FeCo2Si3 in Cmcm, orthorhombic was studied in ML-r²SCAN, where its plasma frequency equals 3.21 eV.
Within ML-r²SCAN, Be6Bi4Pd3Rh4 in R3m, rhombohedral is found to have a plasma frequency of 3.78 eV.